At the ML-r²SCAN+rVV10 with HSE06 band edges level, F-43m GaP(110)/P63mc ZnO(11-20) shows a VBM of the film relative to the substrate of 1.66 eV. According to ML-r²SCAN+rVV10 with HSE06 band edges, F-43m SiC(100) on P-4m2 CdZnTe2(100) [zincblende (110)] has a VBM of the film relative to the substrate of -0.97 eV. According to ML-r²SCAN+rVV10 with HSE06 band edges, R-3 MgPdF6(01-12)/P31c Si3N4(10-10) has a VBM of the film relative to the substrate of -2.38 eV. According to ML-r²SCAN+rVV10 with HSE06 band edges, R-3m GeSb2Te4(0001) on P-3m1 MgI2(0001) has a VBM of the film relative to the substrate of 2.21 eV. According to ML-r²SCAN+rVV10 with HSE06 band edges, I41/a BaWO4(001)/Pnma GeS(100) has a VBM of the film relative to the substrate of -3.11 eV. According to ML-r²SCAN+rVV10 with HSE06 band edges, Pm-3m BaZrO3(110)/R3m MoS2(0001) has a VBM of the film relative to the substrate of -1.48 eV. According to ML-r²SCAN+rVV10 with HSE06 band edges, Pn-3m Cu2O(110)/Pm-3m CsPbBr3(110), lattice match 2 has a VBM of the film relative to the substrate of -0.07 eV. According to ML-r²SCAN+rVV10 with HSE06 band edges, Pnma CaSnO3(001)/P-3m1 Hf2N2S(01-11) has a VBM of the film relative to the substrate of -3.06 eV.